crystal, space group, method, remark, result
MoO(SO4), P4/n, ML-r2SCAN, -, ionic permittivity 4.1
amorphous boron zirconium hafnium silicon oxynitride (B0.45Zr0.39Hf0.12Si0.04O0.779N0.664), -, ML-r2SCAN+rVV10, a learned potential made the glass, average coordination number of the cations 4.7
tetragonal CaF14PtV2Zn, P4, ML-r2SCAN, -, largest atom-resolved magnetic moment 1.3 μ_B
SrIr2Zn, R-3m, ML-r2SCAN, -, interband part of Im ε(ω) at a photon energy of 5 eV 5.4